Q: What does ML-r2SCAN+rVV10 with HSE06 band edges give for KTaO3(110) [Pm-3m] on top of PtF4(100) [Fdd2]?
A: The ΔE_v (KTaO3 relative to PtF4) is 0.3 eV.

Task: estimate the ML-r2SCAN+rVV10 result for BaSe3(100) [P-42_1m]/GaP(110) [F-43m] (remark: this method failed a lab check).
Answer: separation work 0.7 J m⁻²

Q: What does ML-r²SCAN give for the Ga–Se antisite pair in Ga2SeO6 (space group P321, No. 150) (charge: 0)?
A: The close anti-site pair energy is 1.8 eV.

Q: What does ML-r²SCAN give for Th12Ti7Ni9Pt3N15 (space group C2)?
A: The formation energy is -1.4 eV/atom.

Task: estimate the ML-r²SCAN result for Sr3PdIn2 (space group Pnma).
Answer: formation energy -0.5 eV/atom

Task: estimate the ML-r²SCAN result for Dy2AlZnFe12P9 (space group Pmm2).
Answer: formation energy -0.5 eV/atom

Q: What does ML-r2SCANh give for La3ZrAl3O11 (space group P-1, No. 2)?
A: The optical permittivity ε_opt is 4.1.

Task: estimate the ML-r2SCAN+rVV10 result for amorphous Y-Si-Ca-O (cation ratio Y:Si:Ca = 47:38:15) (remark: a learned potential made the glass).
Answer: elastic modulus (E) 93 GPa

Q: What does ML-r2SCAN+rVV10 on a learned potential's paths give for Ag migration by the interstitial mechanism in AgAl3Sb2Te2 (space group P-4m2) (charge: 1, path: the easiest)?
A: The activation energy for migration is 0.1 eV.

Task: estimate the ML-r2SCAN+rVV10 result for amorphous B-Hf-Nb-O (cation ratio B:Hf:Nb = 54:33:13) (remark: a learned potential made the glass).
Answer: formation energy per atom -3.0 eV/atom

Task: estimate the ML-r²SCAN result for ZrTaCN (space group P6_3mc, No. 186).
Answer: G-modulus 196 GPa

Task: estimate the ML-r2SCAN+rVV10 result for a (100)-oriented surface of Cu2HfO5 (space group P2_1, No. 4).
Answer: VBM depth below vacuum 6.8 eV

Task: estimate the ML-r2SCAN+rVV10 with HSE06 band edges result for SiO2(110) [I-42d] on top of Cs2SnCl6(110) [Fm-3m].
Answer: ΔE_v (SiO2 relative to Cs2SnCl6) -1.3 eV

Task: estimate the ML-HSE06 with spin–orbit coupling result for AlAs0.875Sb0.125/Al0.25Ga0.75As0.6875P0.3125 on GaAs(001) (remark: this method failed a lab check).
Answer: ΔE_c (Al0.25Ga0.75As0.6875P0.3125 relative to AlAs0.875Sb0.125) 0.3 eV

Task: estimate the ML-DD-RSH-CAM result for antimony substituting for selenium in As2Se3 (space group P-1, No. 2) (remark: further charges may be stable).
Answer: transition level ε(+1/0) measured from the VBM 0.8 eV

Q: What does ML-DD-RSH-CAM with spin-orbit coupling give for In2GaAs3 (space group Cmc2_1, No. 36)?
A: The estimated band-gap energy is 0.7 eV.